# Surrogate-model predictions for possibly hypothetical materials

When Ta1 Ti1 V14 (Cmmm) is calculated with ML-r²SCAN, the plasma frequency is 4.67 eV.

When Ca3 Sb2 Se1 (P6/mmm) is calculated with ML-r2SCAN+rVV10, the plasma frequency is 3.45 eV.

When Bi2 Ca7 O2 (C2/m) is calculated with ML-r2SCAN+rVV10, the plasma frequency is 1.77 eV.

When Ba1 Co12 Ga14 Ir2 (I4mm) is calculated with ML-r²SCAN, the plasma frequency is 2.64 eV.

When Sc6Pb2ON (Fm-3m) is calculated with ML-r²SCAN, the plasma frequency is 3.42 eV.

When Ag1 Ba12 Pd1 Y4 Zn5 (Amm2) is calculated with ML-r²SCAN, the plasma frequency is 1.41 eV.

We ran ML-r²SCAN on Bi2 Mn1 O8 Rh1 (Cmmm) and found that its plasma frequency is 1.89 eV.

When Ga1 Ir3 Sn2 (Cmcm) is calculated with ML-r²SCAN, the plasma frequency is 5.37 eV.

We ran ML-r²SCAN on Au6 Nb2 W1 (R-3c) and found that its plasma frequency is 4.00 eV.

We ran ML-r²SCAN on Ge1 Se5 Y6 (C2/m) and found that its plasma frequency is 4.56 eV.

When Fe3 Ni1 Si1 (I4₁/amd) is calculated with ML-r²SCAN, the plasma frequency is 4.77 eV.

We ran ML-r²SCAN on Ac5V2B6 (R-3m) and found that its plasma frequency is 2.31 eV.

When Au10 Pd5 Rh5 Zn4 (C2/m) is calculated with ML-r²SCAN, the plasma frequency is 3.62 eV.

When Nb2VGa3B3 (P2221) is calculated with ML-r²SCAN, the plasma frequency is 3.18 eV.

We ran ML-r²SCAN on TaMnRu2 (P4/mmm) and found that its plasma frequency is 3.92 eV.

We ran ML-r²SCAN on Ba3 Cu4 In7 (C2/m) and found that its plasma frequency is 3.29 eV.